Formula; Space group; Functional; Result
CaRe2O8; P4_12_12; ML-r2SCANh; electronic dielectric constant 2.71
SrMgF4; P2/c; ML-r2SCAN+U+rVV10; modulus of elasticity in shear 35.3 GPa